Predictions of a model fitted to DFT for known or invented materials:

Li-doped Cu at 650 K / ML-r2SCAN meta-GGA / segregation free energy at grain boundaries (ΔF_seg): -0.24 eV
O-doped Au at 900 K / ML-r2SCAN meta-GGA / segregation free energy at grain boundaries (ΔF_seg): -0.34 eV
N-doped Ru at 850 K / ML-r2SCAN meta-GGA / segregation free energy at grain boundaries (ΔF_seg): -1.09 eV
Zn-doped Pd at 500 K / ML-r2SCAN meta-GGA / segregation free energy at grain boundaries (ΔF_seg): -0.12 eV
Se in Ir at 500 K / ML-r2SCAN meta-GGA / segregation free energy at grain boundaries (ΔF_seg): -1.44 eV
Se in Al at 650 K / ML-r2SCAN meta-GGA / segregation free energy at grain boundaries (ΔF_seg): -0.89 eV
Al-doped Pt at 600 K / ML-r2SCAN meta-GGA / segregation free energy at grain boundaries (ΔF_seg): -0.01 eV
B-doped W at 750 K / ML-r2SCAN meta-GGA / segregation free energy at grain boundaries (ΔF_seg): -3.41 eV
K-doped Pt at 750 K / ML-r2SCAN meta-GGA / segregation free energy at grain boundaries (ΔF_seg): -1.26 eV
N-doped Ta at 400 K / ML-r2SCAN meta-GGA / segregation free energy at grain boundaries (ΔF_seg): -1.34 eV
Sr in Ni at 650 K / ML-r2SCAN meta-GGA / segregation free energy at grain boundaries (ΔF_seg): -2.18 eV
Mo in Ti at 450 K / ML-r2SCAN meta-GGA / segregation free energy at grain boundaries (ΔF_seg): -0.40 eV